formula	space group	system	method	remark	result
SnCo2O4	Pnma	-	ML-DFT (r2SCAN)	-	lead of parallel spins over the best other order -27 meV per magnetic atom
K3As3ZrS8	R-3m	-	ML-r²SCAN+rVV10 shifted to the HSE06 gap	-	efficiency of an ideal solar cell 0.5 μm thick by direct absorption 15.3 %
Mg3Fr2CsH9	R-3m	-	ML-r²SCAN shifted to the HSE06 gap	-	Abbe number 22.7
NbThN2	I41/amd	-	ML-DFT (r2SCAN)	-	interband ε2 (3 eV) 5.57
Ni9Mn2Sb	P4/mmm	-	ML-DFT (r2SCAN)	-	least unscreened plasma energy over polarisations 3.98 eV
Ca2TeSeO8	P2/c	-	ML-DFT (r2SCAN)	-	Debye temperature of the mean phonon frequency 729 K
Y11Ac5Na2O25	I4/m	-	ML-r²SCAN shifted to the HSE06 gap	-	Abbe number 42.7
Co2Sc5Te	I4/mcm	-	ML-r²SCAN+rVV10	-	transverse sound speed 2.31 km/s
V6PtPdBa2	Fm-3m	-	ML-DFT (r2SCAN)	-	lowest plasmon 10.5 eV
AlSbO4	I41md	interstitial Na	ML-r²SCAN, against HSE06's band edges	-	defect's deepest level, from the nearer band edge 0.414 eV
film of Aem2 Ta3S2(010) on R-3 ZnTiO3(10-14)	-	-	ML-r²SCAN+rVV10 with HSE06 band edges	this method failed a lab check	hole barrier 3.31 eV
AuHF6	C2	-	ML-r²SCAN+rVV10 shifted to the HSE06 gap	-	direct absorption at 589 nm 0.0 per μm
manganese(II) carbonate	R-3c	-	ML-DFT (r2SCAN)	-	reflectance below the gap 0.078
Pt7SnHf4Ca4	I4mm	-	ML-DFT (r2SCAN)	-	electronic polarisability 45.4 Å³ per formula unit
TmCsS2	R-3m	H_i, in the growth that favours it most	ML-r²SCAN+rVV10 with HSE06 band edges	further charges may be stable	formation energy with Fermi level at valence band top (charge +1) 0.15 eV
CrEr2S4	Pca21	-	ML-DFT (r2SCAN)	-	distance to the next valence band of its spin 0.004 eV